Output of a DFT surrogate for real and hypothetical materials (not first-principles results)

intermetallic Sc2MnMoRh11 [Fmm2] by ML-r2SCAN → bulk resistivity at room temperature 33.7 μΩ cm
intermetallic MgYZr2 [P4/mmm] by ML-r2SCAN → bulk resistivity at room temperature 65 μΩ cm
intermetallic Ca9Ir6PdW2 [P-6m2] by ML-PBEsol with spin–orbit coupling → bulk resistivity at room temperature 43.8 μΩ cm
Y3Fe4Cu3Ni8Ag6 [I-4m2] by ML-r2SCAN → bulk resistivity at room temperature 19.6 μΩ cm